Machine-learning estimates, not calculations

{"formula": "4H-SiC", "sg": "P63mc", "case": "migration of the Cr(Si)–v(Si) pair, q = -2", "xc": "ML-r²SCAN", "migration barrier [eV]": 3.45}
{"formula": "θ-Al2O3", "sg": "C2/m", "case": "Sb on Al's site next to interstitial Cu", "xc": "ML-estimated HSE06", "E_bind for neutral defects (> 0 is attractive) [eV]": 1.38}